Estimates for ideal, clean interfaces

Q: What does ML-r²SCAN+rVV10 give for the NbO(100) [Pm-3m]/V$_8$N(100) [P4$_2$/mnm] interface?
A: The work of separation W$_{sep}$ is 4.76 J/m^2.

Q: What does ML-r²SCAN+rVV10 give for the V$_2$C(110) [Pbcn]/Lu$_2$O$_3$(110) [Ia-3] interface (remark: this method failed a lab check: work of separation)?
A: The work of separation W$_{sep}$ is 2.88 J/m^2.

Q: What does ML-r²SCAN+rVV10 give for the Hf$_5$Te$_4$(110) [I4/m]/LaGaO$_3$(001) [Pnma] interface (remark: this method failed a lab check: work of separation)?
A: The work of separation W$_{sep}$ is 1.31 J/m^2.

Task: estimate the ML-r²SCAN+rVV10 result for the ZrTe$_5$(010) [Cmcm]/CaF$_2$(111) [Fm-3m] interface (remark: this method failed a lab check: work of separation).
Answer: work of separation W$_{sep}$ 0.18 J/m^2